Rough figures, taken from calculations and perturbed at random

| Formula | Space group | Case | Theory | Result |
|---|---|---|---|---|
| monoclinic HfO2 | P21/c | Ba on Hf's site next to Si on Hf's site | approximate HSE06 | association energy for EF at midgap (> 0 is attractive) 1.62 eV |
| HfZrO4 | Pc | N on O's site next to Sr on Hf's site, an ordered alloy | approximate HSE06 | (+/0) defect level above the top of the valence band 1.68 eV |